Predictions of a model fitted to DFT:

According to ML-r²SCAN+D4, NiSiTe [R3m] has an elastic shear modulus of 26.7 GPa. According to ML-r²SCAN, Co3Ge4 [C2/m] has an elastic shear modulus of 63 GPa. According to ML-r²SCAN, Zn2BeSe3 [#36] has an elastic shear modulus of 36.6 GPa. At the ML-r²SCAN level, SrMg2RhGa [P4/mmm] shows an elastic shear modulus of 28.9 GPa. At the ML-r²SCAN level, Rb2Ce3Te6 [#12] shows an elastic shear modulus of 10.6 GPa. At the ML-PBEsol level, DyZnIn [#194] shows an elastic shear modulus of 50 GPa. According to ML-r²SCAN+rVV10, Bi8Si7CrTe20 [#4] has an elastic shear modulus of 13.5 GPa. At the ML-r²SCAN level, Zr2Ga [#194] shows an elastic shear modulus of 56 GPa. According to ML-r²SCAN, Ti5N6 [Cmc21] has an elastic shear modulus of 156 GPa. At the ML-r²SCAN level, Sc2ZnGa [#38] shows an elastic shear modulus of 54 GPa. At the ML-PBEsol level, YPt3Si [I41/acd] shows an elastic shear modulus of 67 GPa. According to ML-r²SCAN, MgTi6Fe7 [#148] has an elastic shear modulus of 96 GPa.